Machine-learning estimates, not calculations

Task: estimate the ML-predicted r2SCAN result for I migration by the vacancy mechanism in SiC (F-43m) (3C, on Si's site, paired with a vacancy of Si, charge +1).
Answer: hopping barrier for long-range diffusion 5.44 eV